# Machine-learning estimates for materials that may not exist (not calculations)

NiP₂O₆ [No. 15], Seᵢ, in the growth that favours it most by ML-r2SCAN with HSE06 band edges (remark: further charges may be stable) -> midgap formation energy 4.0 eV
AlCuO₂ [No. 115], Al_O, in the growth that favours it most by ML-r2SCAN with HSE06 band edges (remark: further charges may be stable) -> midgap formation energy 7.7 eV
BNbO₄ [No. 82], V_O, in the growth that favours it most by ML-r2SCAN with HSE06 band edges (remark: further charges may be stable) -> midgap formation energy 2.4 eV
Na7BiO6 [R3], Bi vacancy, in the growth that favours it most by ML-r2SCAN with HSE06 band edges (remark: further charges may be stable) -> midgap formation energy 5.3 eV
Ca₃TeSe₂ [No. 71], V_Te, in the growth that favours it most by ML-r2SCAN with HSE06 band edges (remark: further charges may be stable) -> midgap formation energy -0.1 eV
TiHf₄Pb₅O₁₅ [No. 8], V_Ti, in the growth that favours it most by ML-r2SCAN with HSE06 band edges (remark: further charges may be stable) -> midgap formation energy 0.4 eV
InAlO3 [R3c], interstitial H by an ML model of the study of a defect (r2SCAN, against HSE06's band edges) (remark: further charges may be stable) -> E_form (mid-gap Fermi level, growth conditions favoring the defect) 0.4 eV
Sr2In2O5 [C2/m], Ge on O's site, in the growth that favours it most by ML-r2SCAN with HSE06 band edges (remark: further charges may be stable) -> midgap formation energy 3.1 eV
ScSCl [No. 59], Ir_Sc by an ML model of the study of a defect (r2SCAN+rVV10, against HSE06's band edges) (remark: further charges may be stable) -> E_form (mid-gap Fermi level, growth conditions favoring the defect) 1.4 eV
MoCaO₄ [No. 88], Li_Ca, in the growth that favours it most by ML-r2SCAN with HSE06 band edges (remark: further charges may be stable) -> midgap formation energy 0.9 eV
TiZrSn₂O₆ [No. 160], Al_Ti, in the growth that favours it most by ML-r2SCAN with HSE06 band edges (remark: further charges may be stable) -> midgap formation energy 0.0 eV
Ta₂O₅ [No. 12], N_O by an ML model of the study of a defect (r2SCAN, against HSE06's band edges) (remark: further charges may be stable) -> E_form (mid-gap Fermi level, growth conditions favoring the defect) 2.0 eV
BiAgSe₂ [No. 166], Bi_Se, in the growth that favours it most by ML-r2SCAN with HSE06 band edges (remark: further charges may be stable) -> midgap formation energy 1.5 eV
Li2CaSiS4 [I-42m], Si vacancy, in the growth that favours it most by ML-r2SCAN with HSE06 band edges (remark: further charges may be stable) -> midgap formation energy 2.5 eV
Sr₃TeSe₂ [No. 9], Teᵢ, in the growth that favours it most by ML-r2SCAN+rVV10 with HSE06 band edges (remark: further charges may be stable) -> midgap formation energy 1.7 eV
AlGa₄Sb₅ [No. 160], W_Sb, in the growth that favours it most by ML-r2SCAN+rVV10 with HSE06 band edges (remark: further charges may be stable) -> midgap formation energy 3.1 eV
Bi₂Ca₇S₁₀ [No. 1], V_Bi, in the growth that favours it most by ML-r2SCAN+rVV10 with HSE06 band edges (remark: further charges may be stable) -> midgap formation energy 0.5 eV
CaSrS₂ [No. 227], Ca_Sr, in the growth that favours it most by ML-r2SCAN+rVV10 with HSE06 band edges (remark: further charges may be stable) -> midgap formation energy 0.0 eV
HfS₂ [No. 164], P_S, in the growth that favours it most by ML-r2SCAN+rVV10 with HSE06 band edges (remark: further charges may be stable) -> midgap formation energy 1.6 eV
Ga₄Sb₃As [No. 121], In_Ga, in the growth that favours it most by ML-r2SCAN+rVV10 with HSE06 band edges (remark: further charges may be stable) -> midgap formation energy 0.1 eV
FeP₄ [No. 15], Hᵢ by an ML model of the study of a defect (r2SCAN, against HSE06's band edges) (remark: further charges may be stable) -> E_form (mid-gap Fermi level, growth conditions favoring the defect) 1.6 eV
Si3N4 [P31c], O on N's site, in the growth that favours it most by ML-r2SCAN with HSE06 band edges (remark: further charges may be stable) -> midgap formation energy 1.6 eV
Al₂EuAs₂O₇ [No. 155], Mg_Eu, in the growth that favours it most by ML-r2SCAN with HSE06 band edges (remark: further charges may be stable) -> midgap formation energy 1.6 eV
HgZn2Be2Te5 [C2], P on Te's site by an ML model of the study of a defect (r2SCAN+rVV10, against HSE06's band edges) (remark: further charges may be stable) -> E_form (mid-gap Fermi level, growth conditions favoring the defect) 0.1 eV